| Compound | Space group | Theory | Predicted band gap [eV] |
|---|---|---|---|
| LuH3 | P-3c1 | ML-HSE06 hybrid DFT | 0.2 |
| BaYMn2O6 | C2/m | ML-HSE06 hybrid DFT | 0.0 |
| AgSnInAlTe₄ | I4̄ | ML-QSGW | 0.7 |
| TiV(PO4)3 | R3c | ML-HSE06 hybrid DFT | 2.7 |
| Cs₂NiSiTe₄ | C2/c | ML-HSE06 hybrid DFT | 1.7 |
| KLa3SnO8 | C2/m | ML-HSE06 hybrid DFT | 4.3 |
| silver manganese fluoride Ag₃MnF₇ | P4/mbm | ML-HSE06 hybrid DFT | 2.3 |
| B₂₂H₁₈O₈Zn | C2 | ML-HSE06 hybrid DFT | 5.0 |
| Ba2GeSbTe5 | Cmc21 | ML-HSE06 hybrid DFT | 0.0 |
| CaCo3Hf4O12 | P-1 | ML-HSE06 hybrid DFT | 4.3 |
| C6H6N2O2 | P21/c | ML-HSE06 hybrid DFT | 3.6 |
| MgUO₂N | I4/mcm | ML-HSE06 hybrid DFT | 2.8 |
| ZrTa₆C₃S₆ | C2/m | ML-HSE06 hybrid DFT | 0.0 |
| C₁₂H₁₄BeN₄O₇S | Cc | ML-HSE06 hybrid DFT | 3.7 |
| AuCuMgSiTe3Se | P1 | ML-HSE06 hybrid DFT | 1.5 |
| calcium lanthanum silver sulfide CaLaAgS₃ | Cmcm | ML-G0W0 with spin-orbit coupling | 3.1 |